A machine-learned model estimated all of the following values to approximate the stated functional; they are not calculations or measurements. Some random noise has been added.

If you need the binding energy of the complex (neutral defects, energy released on pairing) for chromium at the germanium position neighboring a chromium interstitial defect in zinc-blende SiGe (ordered alloy), ML-estimated DFT-HSE06 gives 3.03 eV.
Here the pairing energy for neutral defects (> 0 is attractive) for a substitutional vanadium atom paired with a substitutional Pd atom in Si (elemental silicon) is given by ML-estimated DFT-HSE06 as about 1.9 eV.
The short answer is that the ML-estimated DFT-HSE06 binding energy (positive if they attract) (between neutral defects) for iron on the germanium site paired with the copper interstitial in zincblende SiGe (atomically ordered alloy) is 1.68 eV.
At the ML-estimated DFT-HSE06 level, the pairing energy (positive means attraction) for neutral defects for a copper–gold defect pair (Cuᵢ–Au_Ge) in α-Ge is 0.9 eV.
If ML-estimated DFT-HSE06 is used for substitutional Mg on the Ge site next to substitutional Br on the Ge site in zinc-blende SiGe (F-43m, No. 216, ordered alloy phase), the resulting pair binding energy (neutral pair from neutral constituents, energy released on pairing) is 1.5 eV.
Estimated incremental interstitial binding energy for an extra W atom between lattice sites attached to a vacancy whose nearest neighbours include two Al in diamond-cubic Ge (Fd-3m) (remark: all defects neutral) (ML-estimated DFT-HSE06): about 2.9 eV.
For the pairing energy (neutral defects, positive = bound) of a palladium–aluminum defect pair (Pd_i–Al_i) in zinc-blende Si0.5Ge0.5 (ordered alloy), ML-estimated DFT-HSE06 yields about 1.23 eV.
Going by ML-estimated DFT-HSE06, the binding energy (positive if they attract) (between neutral defects) for Br on Si's site next to interstitial Co in zinc-blende SiGe (F-43m, an ordered alloy) should be 1.74 eV.
We report the ML-estimated DFT-HSE06 association energy for neutral defects (positive = bound) for the complex formed by tantalum at a substitutional site and an interstitial gold atom (Ta_{Ge}–Auᵢ) in germanium (Ge) as 2.56 eV.
